Learned estimates of DFT results for materials that may not exist (not simulated directly).

crystal & symmetry & method & result \\
\hline
Al14ZnPtS23 & R-3m & ML-r2SCAN and r2SCAN+rVV10 & electronic permittivity 6.47 \\
In2P3N7 & P-42_1m & ML-DFT-HSE06 & electronic permittivity 5.07 \\
CaYNiTaO6 & P2_1/c & ML-DFT-HSE06 & electronic permittivity 4.18 \\
Mo3Se2S4 & P-6m2 & ML-r2SCAN and r2SCAN+rVV10 & electronic permittivity 11.8 \\
Zn7Mo16TcO56 & P1 & ML-DFT-HSE06 & electronic permittivity 3.48 \\
Ag2HgSnTe2S2 & P2/c & ML-DFT-r2SCAN & electronic permittivity by r2SCAN 11.5 \\
SrGa2(P2O7)2 & P-1 & ML-HSE06, on the structure from r2SCANh & electronic permittivity in HSE06 2.66 \\
Ag7CuAl8Se8S8 & I4_1/a & ML-DFT-r2SCAN & electronic permittivity by r2SCAN 5.69 \\